| formula | symmetry | system | method | surface energy γ [J/m2] |
|---|---|---|---|---|
| Ca2GaTaO6 | P21/c | (010) surface | ML-DFT-r2SCAN | 1.42 |
| hexagonal LaPd5(10-11) slab | P6/mmm, No. 191 | - | ML-DFT-r2SCAN | 1.51 |
| triclinic Ag16Ge7S20(AsS4) | P1, No. 1 | (1-11) surface | ML-DFT-r2SCAN | 0.33 |
| orthorhombic NbLiSi(001) slab | Pnma, No. 62 | - | ML-DFT-r2SCAN | 1.69 |
| tetragonal Ti4PtGa7Al4(001) slab | P-42m, No. 111 | - | ML-DFT-r2SCAN | 1.49 |
| cubic Sr4S3(210) slab | Pm-3m, No. 221 | - | ML-r2SCAN+rVV10 | 0.60 |
| orthorhombic BiTiWO5N(310) slab | Pna21, No. 33 | - | ML-DFT-r2SCAN | 0.79 |
| trigonal Ge2O3(TeO3) | P31m, No. 157 | (0001) surface | ML-DFT-r2SCAN | 0.32 |
| TlScAuSb | Pmmn | (031) surface | ML-r2SCAN+rVV10 | 0.76 |
| tetragonal YPdAu2(101) slab | P4/mbm, No. 127 | - | ML-DFT-r2SCAN | 1.19 |
| monoclinic SrCaScRuS6(112) slab | P21, No. 4 | - | ML-DFT-r2SCAN | 0.61 |
| tetragonal GdGe7As7Pd21(102) slab | I4/mmm, No. 139 | - | ML-DFT-r2SCAN | 1.02 |